Rough figures, taken from calculations and perturbed at random

- zinc-blende SiGe (F-43m), C replacing a Si atom paired with an extra, interstitial H atom, an ordered alloy: approximate HSE06 (remark: C_Si–H_i(+1) can rearrange into a lower defect; C_Si–H_i can rearrange into a lower defect; C_Si(0) can rearrange into a lower defect) binding energy (positive if they attract) (C_Si(0) + H_i(+1) → C_Si–H_i(+1)) 0.67 eV